# Neural-network predictions for real and hypothetical materials (not simulated directly)

Sr₆SeS₅ (C2/m, #12), substitutional Br on the S site | ML-r2SCAN+rVV10 with HSE06 band edges (remark: further charges may be stable) | (+/0) charge transition level above the VBM 3.32 eV